## HfZr2V4As2O21 (C2), (001) surface
ML-r²SCAN results
VBM depth below vacuum: 8.2 eV